Machine-learning estimates, not calculations

Mo3Ge (111) [Pm-3n] on top of Pd3P2S8 (0001) [P-3m1]
functional: estimated r²SCAN+rVV10
remark: this method failed a lab check: work of separation
ideal work of separation (W_sep): 2.5 J/m^2

YSi (010) [Cmcm] on top of ZrTe2 (0001) [P-3m1]
functional: estimated r²SCAN+rVV10
ideal work of separation (W_sep): 1.3 J/m^2

Pmmn RuB2(001) on P42/mnm TiO2(101)
functional: estimated r²SCAN+rVV10
remark: this method failed a lab check: work of separation
ideal work of separation (W_sep): 2.2 J/m^2

ScPt3 (111) [Pm-3m] on top of PdCoO2 (0001) [R-3m]
functional: estimated r²SCAN+rVV10
ideal work of separation (W_sep): 4.7 J/m^2

CoPt (101) [P4/mmm] on top of TbTe (100) [Fm-3m]
functional: estimated r²SCAN+rVV10
ideal work of separation (W_sep): 2.3 J/m^2

Ge2Sb2Te5 (0001) [P-3m1] on top of K2Te (111) [Fm-3m]
functional: estimated r²SCAN+rVV10
ideal work of separation (W_sep): 0.2 J/m^2

Fe(110) on TiO2(100) (rutile structure)
functional: estimated r²SCAN+rVV10
remark: this method failed a lab check: a work of adhesion's change between two substrates
separation work: 1.6 J/m^2

Na (110)/MoSi2 (001)
functional: estimated r²SCAN+rVV10
remark: this method has passed no lab check, and failed one on pairs that react
separation work: 1.4 J/m^2